Estimates, from a fitted model

# ML-estimated melting temperature [kelvins]; ML-estimated bulk modulus [GPa]; ML-estimated thermal conductivity [W/(cm K)]
CdRh 1600, 149, 0.9
K3PrBr6 910, 14.1, 0.0067
EuCdSnS4 [Ama2] 1300, 41.7, 0.012
CeHg2P2Se7 940, 29.7, 0.0064
Ca0.78Sr0.22F2 1500, 79, 0.042
AgBi 630, 49.6, 0.17
SiAgSb 820, 55, 0.023
CsPr2K3O5 1400, 51, 0.010
Cs3In2I9 710, 10.4, 0.0034
thulium(III) telluride (Tm2Te3) 1800, 40.6, 0.015
Cs6Sb2Br9Cl3 740, 11.4, 0.0028
NaZn 540, 21.1, 0.46
PdMg2 1100, 67, 0.65
SbS 870, 26.8, 0.014
HoEr 1600, 42.8, 0.10
Fe(ClO3)3 440, 22.8, 0.025